{"formula": "ZrAlSn3", "sg": "Pnma", "xc": "ML-HSE06+D3", "predicted band gap [eV]": 0.00}
{"formula": "MgO-In₂O₃-Ga₂O₃ glass (19.2 mol% In₂O₃ and 9 mol% Ga₂O₃, balance MgO)", "xc": "ML-r²SCAN+rVV10", "remark": "a learned potential made the glass", "Young's modulus [GPa]": 118}
{"formula": "Sc₃Hf₂N₄", "sg": "C2/m", "xc": "ML-r2SCAN", "bulk modulus [GPa]": 192}
{"formula": "CaF₂ (110)/BaMgF₄ (010) junction", "xc": "ML-r²SCAN+rVV10 with HSE06 band edges", "valence offset (film less substrate) [eV]": 0.58}
{"formula": "YBeTaO5", "sg": "C2/c", "xc": "ML-r2SCAN", "predicted band gap [eV]": 4.24}
{"formula": "W", "sg": "Pm3̄n", "case": "dilute Sr dopant", "xc": "ML-r2SCAN", "heat of solution from its element [eV]": 6.52}
{"formula": "monolayer MoTe2 on HfN(100)", "xc": "ML-r²SCAN+rVV10 with HSE06 band edges", "remark": "this method failed a lab check", "electron barrier [eV]": 0.50}
{"formula": "AlₓGa₁₋ₓSb (x = 0.9375)/AlₓGa₁₋ₓSb (x = 0.0625) interface, strained to InAs (001)", "xc": "ML-HSE06 + spin-orbit coupling", "remark": "this method failed a lab check", "hole barrier from the first layer into the second [eV]": -0.39}
{"formula": "Al₂SnS", "sg": "I4̄2d", "xc": "ML-r2SCAN", "mean lattice thermal conductivity with one isotope of each element at 300 K by the Boltzmann equation in r2SCAN [W/(m K)]": 9.5}
{"formula": "Y2NiCuMg4", "sg": "Amm2", "xc": "ML-r2SCAN", "bulk modulus [GPa]": 59}
{"formula": "amorphous SiO₂/HfO₂ interface modified by an oxide layer of 75 at.% Lu and 25 at.% Sr on a cation basis", "xc": "ML-r2SCAN", "remark": "a learned potential made the glass; this method failed a lab check; the HfO2 is largely crystalline", "threshold shift [V]": -0.497}
{"formula": "TiAl₁₂", "sg": "P3̄", "xc": "ML-r2SCAN", "plasma frequency [eV]": 4.93}
{"formula": "CaMgSi₂O₆", "sg": "C2/c", "case": "v_Si defect", "xc": "ML-r²SCAN with HSE06 band edges", "remark": "further charges may be stable", "transition level above valence band (0/-1) [eV]": 2.70}
{"formula": "β-(AlₓGa₁₋ₓ)₂O₃ (x = 0.375)/β-(InₓGa₁₋ₓ)₂O₃ (x = 0.125) interface, strained to β-Al₁.₅In₀.₅O₃ (010)", "xc": "an ML model of a dielectric-dependent hybrid + spin-orbit coupling", "remark": "this method failed a lab check", "electron barrier from the first layer into the second [eV]": -1.02}
{"formula": "MnCu₃As₂(001) surface", "sg": "Pmma", "xc": "ML-RPBE", "adsorption energy of H by RPBE [eV]": 0.16}
{"formula": "Sr₂CdWS₆(100) surface", "sg": "P2₁/c", "xc": "ML-r2SCAN", "ionization potential [eV]": 5.93}
{"formula": "CdSe/AlAs interface, strained to GaSb (001)", "xc": "ML-HSE06 + spin-orbit coupling", "remark": "this method failed a lab check", "hole barrier from the first layer into the second [eV]": -0.68}
{"formula": "2L-Sb₂AsS₂", "xc": "ML-r²SCAN+rVV10", "remark": "this method failed a lab check", "work of separation [J/m²]": 0.388}
{"formula": "Ge/ZnS₁₋ₓSeₓ (x = 0.625) interface, strained to Si₀.₅Ge₀.₅ (001)", "xc": "ML-HSE06 + spin-orbit coupling", "remark": "this method failed a lab check", "hole barrier from the first layer into the second [eV]": 1.70}
{"formula": "Cd (0001) in contact with ζ-Fe2N-structured W₂C (101)", "xc": "ML-r²SCAN+rVV10", "remark": "this method failed a lab check", "work of separation [J/m²]": 2.19}
{"formula": "BiMnF₆(101̄) surface", "sg": "P2₁/m", "case": "from the bulk band edges", "xc": "ML-HSE06", "ionization potential [eV]": 8.71}
{"formula": "ErMnF₇", "sg": "P2₁/c", "xc": "ML-r²SCAN+U", "remark": "without LO-TO splitting", "highest zone-center phonon frequency [cm⁻¹]": 707}
{"formula": "BaMn2N3", "sg": "P2/m", "xc": "ML-r2SCAN", "formation energy [eV per atom]": -0.63}
{"formula": "NiAl on AlN(0001)", "xc": "ML-r²SCAN with HSE06 band edges", "remark": "this method failed a lab check", "electron barrier [eV]": 2.72}